Rough figures, taken from calculations and perturbed at random

[approximate HSE06] 3C-SiC (F-43m), 1NN complex of N substituting for C with substitutional B on the C site: binding energy, neutral complex from neutral partners = 2.46 eV
[approximate HSE06] alpha-quartz SiO2 (P3221), complex of an empty Si lattice site and Zr substituting for Si at nearest-neighbour separation (remark: Zr_Si–v_Si can rearrange into a lower defect): neutral binding energy = 2.66 eV
[approximate HSE06] wurtzite GaN (P63mc), Si at a site normally held by Ga and an interstitial F atom on neighbouring sites (remark: Si_Ga–F_i(+2) can rearrange into a lower defect; F_i can rearrange into a lower defect): binding energy of the +2 complex = -0.14 eV
[approximate HSE06] wurtzite AlN, O_N-Sc_Al complex: binding energy for O_N(+1) + Sc_Al(0) → O_N–Sc_Al(+1) = 0.68 eV
[approximate HSE06] polar orthorhombic HfO2 (Pca21), substitutional Sr on the Hf site in the first coordination shell of interstitial H: binding energy associated with Sr_Hf(-2) + H_i(-1) → Sr_Hf–H_i(-3) = 0.36 eV
[approximate HSE06] zinc-blende GaAs, 1NN complex of the Zn-on-Ga substitution with the Zn-on-Ga substitution: binding energy for E_F pinned at mid-gap = -0.05 eV
[approximate HSE06] diamond cubic Si (Fd-3m), In_Si-Cr_i pair: stabilization energy of the pair in In_Si(0) + Cr_i(+1) → In_Si–Cr_i(+1) = 1.15 eV
[approximate HSE06] wurtzite ZnO (P63mc), Ag_Zn substitutional defect and a single Ga atom replacing Zn side by side: reaction energy gain for Ag_Zn(0) + Ga_Zn(+1) → Ag_Zn–Ga_Zn(+1) = 0.22 eV
[approximate HSE06] hexagonal La2O3, empty O lattice site paired with Sr occupying one La site at nearest-neighbour distance: stabilization energy of the pair in Sr_La(-1) + v_O(0) → Sr_La–v_O(-1) = 0.12 eV
[approximate HSE06] monoclinic ZrO2, substitutional Ti on the Zr sublattice paired with a vacancy on the Zr site (remark: the host may rearrange around Ti_Zr–v_Zr(0); Ti_Zr–v_Zr can rearrange into a lower defect; the host may rearrange around v_Zr(0); v_Zr can rearrange into a lower defect): binding energy for all-neutral constituents = 0.92 eV
[approximate HSE06] corundum (Al2O3), C at a site normally held by Al in the first coordination shell of one Mg atom in place of a host Al atom (remark: C_Al–Mg_Al(-6) can rearrange into a lower defect; C_Al–Mg_Al(-6) has rearranged away from the named sites; the host may rearrange around C_Al–Mg_Al(-6); some electrons of C_Al–Mg_Al(-6) may be the host's own; C_Al–Mg_Al(-6) may not be converged; the host may rearrange around C_Al(-3)): binding energy (attraction positive) for C_Al(-3) + Mg_Al(-1) + 2 e⁻ → C_Al–Mg_Al(-6) = 0.04 eV
[approximate HSE06] beta-Si3N4 (P63/m), C-on-Si substitution with P at a site normally held by Si as its nearest neighbour: fixed-charge binding energy for C_Si(-1) + P_Si(+1) → C_Si–P_Si(0) = 1.94 eV
[approximate HSE06] zircon-type HfSiO4, nearest-neighbor pair of a Ti atom occupying a Hf site and Al on the Si site: pair binding energy (Al_Si(-1) + Ti_Hf(0) → Al_Si–Ti_Hf(-1)) = 0.45 eV
[approximate HSE06] tetragonal SrTiO3, complex of La replacing a Sr atom and substitutional Mg on the Ti sublattice (remark: sensitive to the host's soft mode; the perfect host can distort, which the reference lacks; the host may rearrange around La_Sr–Mg_Ti(+1); the host may rearrange around Mg_Ti(0)): binding energy for La_Sr(+1) + Mg_Ti(0) → La_Sr–Mg_Ti(+1) = 0 eV
[approximate HSE06] zircon, ZrSiO4, P_Si-V_O complex: defect-pair binding energy for P_Si(+1) + v_O(0) → P_Si–v_O(+1) = 0.87 eV
[approximate HSE06] β-Ga2O3 (C2/m), Zn at a Ga site beside Ge on the Ga site: E_B (neutral) = 3.87 eV
[approximate HSE06] cubic diamond (C), Be on the C sublattice and the P-on-C substitution side by side: neutral binding energy = 4.92 eV
[approximate HSE06] Hf0.5Zr0.5O2 in hafnia's polar orthorhombic form, with Hf and Zr in alternate (001) planes, Ga_Hf-H_i pair: binding energy (positive if they attract) (between neutral defects) = 4.78 eV
[approximate HSE06] alpha-quartz GeO2 (P3121), Al_Ge-V_O pair (remark: a lower state of Al_Ge–v_O(+2) may be missing): association energy for Al_Ge(0) + v_O(+2) → Al_Ge–v_O(+2) = 0.18 eV
[approximate HSE06] tungstenite (WS2) (P63/mmc), Cl on the S sublattice directly beside Cl occupying one S site (remark: Cl_S–Cl_S(+2) has its parts in two layers): binding energy (positive if they attract) (Cl_S(+1) + Cl_S(+1) → Cl_S–Cl_S(+2)) = 0.39 eV
[approximate HSE06] CaF2 (Fm-3m), F interstitial beside La replacing a Ca atom: binding energy (attraction positive) for La_Ca(+1) + F_i(0) → La_Ca–F_i(+1) = -0.02 eV
[approximate HSE06] bixbyite In2O3, substitutional hafnium on the indium sublattice next to silicon at an indium site: stabilization energy of the pair in Hf_In(+1) + Si_In(+1) → Hf_In–Si_In(+2) = -0.37 eV